{"formula": "BaPd4Ge12", "sg": "Im-3", "case": "Ge migration by the interstitial mechanism, path: the easiest", "xc": "ML-r2SCAN on a learned potential's paths", "activation barrier for hopping [eV]": 0.4}